Estimates, from a fitted model

compound | ML-estimated thermal conductivity [W/(m K)]
Ba0.23Sr0.77F2 = 3.51
AgMg2GaTe4 = 1.38
Ca6Sm6Sn8O23 = 2.20
monoclinic Na3GaTe3 (space group P21/c, monoclinic) = 0.85
PtCdBi = 15.5
SrFe0.6Co1.4As2 = 5.4
PbS0.86O0.14 = 1.30
Cu3GeAs7 = 2.91
Tb2Se2O = 2.01
LaAlS2 = 7.8
GeTeO3 = 2.75
Ga2Os = 7.7
Pr2W3O12 (space group Pbcn) = 1.99
Li3Eu2AgTe4 = 1.21
Be17Ni12O29 = 14.1
Fe2Ge2O7 = 8.4
SrFPbBiSe3 (space group P4/nmm) = 0.70
SnZr0.4Ti0.6Se3 = 0.77
AgGeTe2 = 0.94
BaPdO3 (space group Pnma) = 3.66
As3Rb2 = 0.92
orthorhombic Ba5Ga2Sb6 (space group Pbam, orthorhombic) = 0.93
Hf2N2O = 9.7
NaGaS2 = 3.50